Properties predicted by machine learning for possibly hypothetical materials:

monoclinic Sr6La4Ta3Sb2As15 (C2/c) by ML-r²SCAN → modulus of elasticity in tension 70 GPa